Estimates from a network trained on simulations for possibly hypothetical materials.

When NbIr$_3$ on GaAs(001) is calculated with ML-r2SCAN with HSE06 band edges (remark: this method failed a lab check), the Φ$_{Bp}$ is 0.64 eV.